Estimates for ideal, clean interfaces

We ran ML-estimated r²SCAN+rVV10 on Fd-3m ScNi2(110)/P2_12_12_1 Ag2GeO3(001) (remark: this method failed a lab check: work of separation) and found that its interface separation energy is 3.9 J/m².
When P6_3mc BeO(10-10)/Fm-3m SnTe(111) is calculated with ML-estimated r²SCAN+rVV10, the interface separation energy is 0.4 J/m².
When Fm-3m Pt(111) on Pm-3n Nb3Sn(110) is calculated with ML-estimated r²SCAN+rVV10, the interface separation energy is 6.1 J/m².
When P4/mbm Ta3B2(111)/Pmmn Cu3Ge(001) is calculated with ML-estimated r²SCAN+rVV10, the interface separation energy is 4 J/m².
When P6/mmm SrPd5(10-10)/Pm-3m RuAl(110) is calculated with ML-estimated r²SCAN+rVV10, the interface separation energy is 3.8 J/m².
When R-3m Sb(0001)/P6_3/mmc CrSb(10-10) is calculated with ML-estimated r²SCAN+rVV10, the interface separation energy is 0.7 J/m².
We ran ML-estimated r²SCAN+rVV10 on Im-3m Li(100) on Fm-3m SrS(100) (remark: this method failed a lab check: work of separation) and found that its interface separation energy is 0.5 J/m².
When Fm-3m DyH2(111)/Fm-3m Ir(110) is calculated with ML-estimated r²SCAN+rVV10, the interface separation energy is 3.8 J/m².
We ran ML-estimated r²SCAN+rVV10 on Fm-3m Cu(111) on I4/mmm NbPd3(001) and found that its interface separation energy is 3.8 J/m².
When Cmcm HfSi2(010) on Cmcm Ca3VN3(100) is calculated with ML-estimated r²SCAN+rVV10 (remark: this method failed a lab check: work of separation), the interface separation energy is 1.9 J/m².
We ran ML-estimated r²SCAN+rVV10 on P63/mmc InSe(0001) on Fm-3m LiF(100) and found that its interface separation energy is 0.2 J/m².
When Fm-3m Co2MnSi(111)/R-3m Sr2NBr(0001) is calculated with ML-estimated r²SCAN+rVV10 (remark: this method failed a lab check: work of separation), the interface separation energy is 0.6 J/m².